Approximate values: calculated results with some random noise added.

What does approximate HSE06 with spin–orbit coupling give for the valence band offset (Si0.28125Ge0.71875 relative to Si0.5Ge0.5) of a Si1−xGex (x = 0.71875)/Si1−xGex (x = 0.5) heterostructure grown on Ge(001)? 0.2 eV.
The entry for substitutional Zn on Ge or Si sites at the Ge/Si0.25Ge0.75(001) interface (at a coverage of 0.79 × 10¹⁴ atoms cm⁻²) (remark: the alloy is an ordered stand-in) records the approximate DFT-r2SCAN ΔE_seg (bulk Ge → interface) as 0.0 eV.
This section concerns crystalline IrW on amorphous Al2O3 (remark: a learned potential made the glass), whose work of separation W_sep without relaxation in approximate DFT-r2SCAN is about 2.5 J/m².
As for B on C's site next to N on C's site in C (Fd-3m), the Ec − ε(0/-) with approximate DFT-HSE06 comes out at 0.9 eV.
Result for AlAs0.875Sb0.125/In0.25Ga0.75As on GaAs(001), approximate HSE06 with spin–orbit coupling level, conduction band offset (In0.25Ga0.75As relative to AlAs0.875Sb0.125): about -0.4 eV.
We consider Bi in place of N at the interface of In0.25Ga0.75N on GaN(0001) (2.85×10¹⁴ per cm²), for which the approximate DFT-HSE06 segregation energy E_seg from the In0.25Ga0.75N interior is -0.1 eV.
Approximate DFT-HSE06 predicts the E_bind (neutral pair from neutral constituents, positive = bound) for O on C's site next to a vacancy of C in C (Fd-3m) to be 5.42 eV.
Our approximate r2SCAN+rVV10 estimate of the ideal work of separation (unrelaxed) for monolayer BiOCl on RhTe2 is about 0.30 J/m².
The approximate DFT-r2SCAN metastable ε(2+/+) − Ev for O-site N adjacent to O-site N (N_O–N_O) in β-gallium oxide (C2/m, #12) is 1.4 eV.
The value we adopt for the approximate DFT-HSE06 metastable Ec − ε(3-/4-) of Si-site Mg adjacent to Si-site Ge (Mg_Si–Ge_Si) in β-silicon nitride (remark: Ge_Si–Mg_Si(-4) has rearranged away from the named sites; some electrons of Ge_Si–Mg_Si(-4) may be the host's own; Ge_Si–Mg_Si(-4) may not be converged) is about 1.2 eV.
In approximate DFT-r2SCAN, the ΔG_seg at grain boundaries associated with the Co host with La solute at T = 650 K is -2.74 eV.
For the electron injection barrier for AlN(10-10) contacted by LaZn4 (remark: this method failed its lab check), the approximate r2SCAN with HSE06 band edges value is 2.30 eV.
This section concerns hexagonal SrP(10-10)/cubic BAs(110), whose conduction band offset (SrP relative to BAs) in approximate r2SCAN+rVV10 with HSE06 band edges is about -0.76 eV.
Approximate DFT-r2SCAN puts the segregation energy E_seg from the InAs interior for H_i at the InAs/GaSb(001) heterointerface (at a coverage of 1.33 × 10¹⁴ atoms cm⁻²) at about -0.1 eV.
When B in place of Ga or In at the interface of In0.25Ga0.75N on GaN(0001) (0.71×10¹⁴ per cm²) is treated with approximate DFT-r2SCAN, the segregation energy E_seg from the GaN interior is -0.35 eV.
